These calculated values have been blurred a little, so none is exact

A N$_{O}$ center in α-Al$_{2}$O$_{3}$ was studied in approximate DFT-HSE06, where its charge-state transition level (3+/2+) referenced to the VBM equals 1.03 eV.
Within approximate DFT-HSE06, La on Zr's site next to Sr on Hf's site in HfZrO4 (Pc) (an ordered alloy) is found to have a charge-state transition level (0/1-) referenced to the VBM of 0.45 eV.
Within approximate DFT-HSE06, Te on As's site next to interstitial H in zinc-blende GaAs (F-43m) is found to have a binding energy E$_{b}$ (energy released on pairing) for Te$_{As}^{1+}$ + H$_{i}^{1+}$ → (Te$_{As}$-H$_{i}$)$^{2+}$ of -0.13 eV.
Within approximate DFT-HSE06, a nearest-neighbor Ga$_{Ti}$–Ga$_{Ti}$ pair in rutile TiO$_{2}$ (P4$_{2}$/mnm, #136) (remark: sensitive to the host's soft mode; Ga_Ti–Ga_Ti can rearrange into a lower defect) is found to have a binding energy E$_{b}$ (energy released on pairing) for E$_{F}$ = E$_{v}$ + E$_{g}$/2 of 0.05 eV.
A nearest-neighbor H$_{i}$–Va$_{Si}$ pair in zinc-blende SiGe (ordered alloy) was studied in approximate DFT-HSE06, where its charge-state transition level (1-/2-) referenced to the VBM equals 1.04 eV.
Within approximate DFT-HSE06, a nearest-neighbor Zn$_{Al}$–Be$_{Al}$ pair in wurtzite AlN (P6$_{3}$mc, #186) is found to have a binding energy E$_{b}$ (energy released on pairing) for neutral defects of 0.21 eV.
Within approximate DFT-HSE06, Mo migration by the interstitial mechanism in GaN (P63mc) (wurtzite, charge +2, unpaired electrons: 2) is found to have a migration energy for two-dimensional diffusion in the (0 0 1) plane of 1.93 eV.
Vacancy-mediated C diffusion on the O sublattice in tetragonal SnO (net charge 0) was studied in approximate DFT-r2SCAN, where its migration energy for two-dimensional diffusion in the (0 0 1) plane equals 0.59 eV.
Within approximate DFT-HSE06, Lu on Hf's site next to Sn on Hf's site in monoclinic HfO2 (P21/c) is found to have a binding energy E$_{b}$ (energy released on pairing) for Lu$_{Hf}^{1+}$ + Sn$_{Hf}^{0}$ → (Lu$_{Hf}$-Sn$_{Hf}$)$^{1+}$ of 0.25 eV.
A nearest-neighbor S$_{O}$–Mg$_{Zn}$ pair in wurtzite ZnO (P6$_{3}$mc, #186) was studied in approximate DFT-HSE06 (remark: the host may rearrange around S_O(+2)), where its binding energy E$_{b}$ (energy released on pairing) for Mg$_{Zn}^{0}$ + S$_{O}^{2+}$ → (Mg$_{Zn}$-S$_{O}$)$^{2+}$ equals -0.23 eV.
Within approximate DFT-HSE06, a nearest-neighbor C$_{O}$–B$_{Si}$ pair in alpha-quartz SiO$_{2}$ (P3$_{2}$21, #154) is found to have a binding energy E$_{b}$ (energy released on pairing) for B$_{Si}^{0}$ + C$_{O}^{0}$ → (B$_{Si}$-C$_{O}$)$^{0}$ of 3.7 eV.
Within approximate DFT-r2SCAN, Ga hopping between interstitial positions in diamond-cubic Ge (singly positive) is found to have a three-dimensional migration energy of 1.16 eV.
Within approximate DFT-HSE06, Sb hopping between interstitial positions in hexagonal La$_{2}$O$_{3}$ (singly negative) is found to have a migration energy for two-dimensional diffusion in the (0 0 1) plane of 0.33 eV.
Within approximate DFT-HSE06, Mg on Si's site next to interstitial H in 4H-SiC (P63mc) is found to have a charge-state transition level (0/1-) referenced to the VBM of 0.85 eV.
Within approximate DFT-HSE06, a nearest-neighbor In$_{Ga}$–Al$_{Ga}$ pair in monoclinic Ga$_{2}$O$_{3}$ is found to have a binding energy E$_{b}$ (energy released on pairing) for Al$_{Ga}^{0}$ + In$_{Ga}^{0}$ → (Al$_{Ga}$-In$_{Ga}$)$^{0}$ of 0.01 eV.
Within approximate DFT-HSE06, a nearest-neighbor Si$_{Sc}$–N$_{O}$ pair in cubic Sc$_{2}$O$_{3}$ (Ia-3, #206) is found to have a binding energy E$_{b}$ (energy released on pairing) for N$_{O}^{2+}$ + Si$_{Sc}^{1+}$ → (N$_{O}$-Si$_{Sc}$)$^{3+}$ of 0.77 eV.
A nearest-neighbor Va$_{N}$–Va$_{B}$ pair in hexagonal BN was studied in approximate DFT-HSE06 (remark: v_B can rearrange into a lower defect), where its binding energy E$_{b}$ (energy released on pairing) for neutral defects equals 6.35 eV.
Within approximate DFT-HSE06, Au hopping between interstitial positions in zinc-blende ZnSe (singly positive) is found to have a three-dimensional migration energy of 0.08 eV.
A nearest-neighbor Si$_{N}$–Ge$_{Si}$ pair in beta-Si$_{3}$N$_{4}$ (P6$_{3}$/m, #176) was studied in approximate DFT-HSE06 (remark: Ge_Si–Si_N(+1) can rearrange into a lower defect; the host may rearrange around Ge_Si–Si_N(+1); Ge_Si–Si_N can rearrange into a lower defect), where its charge-state transition level (2+/1+) referenced to the VBM equals 1.2 eV.
Within approximate DFT-HSE06, a nearest-neighbor C$_{Si}$–C$_{Si}$ pair in diamond cubic Si is found to have a binding energy E$_{b}$ (energy released on pairing) for neutral defects of -1.99 eV.
Within approximate DFT-HSE06, a nearest-neighbor P$_{Si}$–N$_{O}$ pair in hafnon (HfSiO$_{4}$) is found to have a charge-state transition level (0/2-) referenced to the VBM of 6.11 eV.
Within approximate DFT-HSE06, a nearest-neighbor Va$_{Zn}$–N$_{Te}$ pair in cubic ZnTe (F-43m, #216) (remark: N_Te–v_Zn can rearrange into a lower defect) is found to have a binding energy E$_{b}$ (energy released on pairing) for N$_{Te}^{1-}$ + Va$_{Zn}^{1-}$ → (N$_{Te}$-Va$_{Zn}$)$^{2-}$ of 0.09 eV.
A nearest-neighbor H$_{i}$–Va$_{Mg}$ pair in B1 MgO was studied in approximate DFT-HSE06, where its charge-state transition level (1-/3-) referenced to the VBM equals 6.89 eV.
Within approximate DFT-HSE06, a nearest-neighbor O$_{i}$–Si$_{Zr}$ pair in monoclinic ZrO$_{2}$ (P2$_{1}$/c, #14) is found to have a binding energy E$_{b}$ (energy released on pairing) for E$_{F}$ = E$_{v}$ + E$_{g}$/2 of 0.83 eV.
A nearest-neighbor H$_{i}$–P$_{Ge}$ pair in alpha-quartz GeO$_{2}$ (P3$_{1}$21, #152) was studied in approximate DFT-HSE06 (remark: the host may rearrange around P_Ge–H_i(0)), where its charge-state transition level (2+/0) referenced to the VBM equals 4.57 eV.
A nearest-neighbor Va$_{W}$–Mo$_{W}$ pair in 2H-WSe$_{2}$ was studied in approximate DFT-HSE06, where its binding energy E$_{b}$ (energy released on pairing) for p-type limit, E$_{F}$ = E$_{v}$ equals -0.07 eV.
A nearest-neighbor Sn$_{In}$–Si$_{In}$ pair in zinc-blende InP (F-43m, #216) was studied in approximate DFT-HSE06, where its binding energy E$_{b}$ (energy released on pairing) for p-type limit, E$_{F}$ = E$_{v}$ equals -0.2 eV.
Within approximate DFT-HSE06, Hf on Y's site next to N on O's site in cubic Y2O3 (Ia-3) (remark: at or just beyond a band edge in HSE06) is found to have a charge-state transition level (1-/2-) referenced to the VBM of 5.83 eV.
Sb migration by the interstitial mechanism in ZnS (F-43m) (zinc-blende, charge -1) was studied in approximate DFT-r2SCAN (remark: In r2SCAN a form with the displaced host atom further from the guest, or the host further rearranged, lies up to 0.2 eV below the lowest compact form), where its three-dimensional migration energy equals 0.45 eV.
Within approximate DFT-r2SCAN, Hf hopping between interstitial positions in bulk 2H-MoS$_{2}$ (net charge 0) (remark: In r2SCAN a form with the displaced host atom further from the guest, or the host further rearranged, lies up to 0.3 eV below the lowest compact form; If the spin changes on the way, to 2 unpaired electrons, the barrier in r2SCAN could be as low as 1.14 eV) is found to have a migration energy for two-dimensional diffusion in the (0 0 1) plane of 1.76 eV.
A nearest-neighbor O$_{i}$–Ti$_{In}$ pair in bixbyite In$_{2}$O$_{3}$ was studied in approximate DFT-HSE06, where its binding energy E$_{b}$ (energy released on pairing) for Ti$_{In}^{1+}$ + O$_{i}^{1+}$ → (Ti$_{In}$-O$_{i}$)$^{2+}$ equals 0.4 eV.
Vacancy-mediated Pd diffusion on the Ni sublattice in fluorite-type NiSi$_{2}$ was studied in approximate DFT-r2SCAN (remark: In r2SCAN the search met a form with two or more host atoms on other elements' sites, 2.0 eV under the path's top), where its three-dimensional migration energy equals 3.22 eV.